{"formula": "La2IrO6", "sg": "P42/mnm", "xc": "ML-r2SCAN meta-GGA", "hole effective mass m_h* [m_0]": 4}